Output of a DFT surrogate (not calculations).

Task: estimate the ML-HSE06 result for the O2Sr (112) surface in No. 140 (from the bulk band edges).
Answer: ionization potential 4.21 eV

Q: What does ML-HSE06 give for the Cs2O7Se2 (10-1) surface in No. 14 (from the bulk band edges)?
A: The ionization potential is 8.25 eV.